Note: every value here is a machine-learned estimate of the named method's result; none was calculated or measured. Some random noise has been added.

The surrogate HSE06 functional places the binding energy (drop in energy from two distant neutral defects to one neutral pair) for one Fe atom in an interstitial position next to the Cd-on-Si substitution in SiGe, ordered as zinc blende (the real alloy is random) at 1.70 eV.
With exchange and correlation described by surrogate HSE06, the pairwise binding energy for an extra Zn atom between lattice sites trapped at a vacancy on the B sublattice in bulk hexagonal BN (remark: all defects neutral) is 9.31 eV.
Result for As substituting for Ge directly beside substitutional Se on the Ge site in germanium (remark: all defects neutral), surrogate HSE06 level, binding energy: 1.3 eV.
The neutral binding energy (referenced to the two isolated neutral defects, positive if pairing is favoured) that surrogate HSE06 assigns to a complex of substitutional La on the Mo site and F at an interstitial site at nearest-neighbour separation in bulk 2H-MoS2 is about 0.99 eV.
Using surrogate HSE06, we find that the neutral binding energy (referenced to the two isolated neutral defects, positive if pairing is favoured) for HfSiO4 with substitutional As on the O site sitting right next to S at an interstitial site is about 2.9 eV.
The surrogate r2SCAN interface segregation energy (referenced to the dopant inside the semiconductor, negative if the best interface site attracts it) for interstitial Pd at the buried interface of Er5Si3 (Mn5Si3 type)-covered Ge(111) (remark: an idealized interface) is -2.0 eV.
Method: surrogate r2SCAN+rVV10; property: work of separation after relaxation; structure: Ta(110) in contact with rock salt-type NaCl(001) across an interface containing S at a coverage of 0.80 ML (remark: this method failed a lab check: a work of adhesion's change between two substrates); value: 0.3 J/m2.
In the surrogate r2SCAN description of Pb(111) in contact with B-ended aluminium diboride-type TaB2(0001) across an interface containing 5.4 atoms of B per square nanometre (remark: not checked against measurements), the film-substrate work of separation (including relaxation, with the impurity remaining on the surface where it is more stable) is 0.36 J/m2.
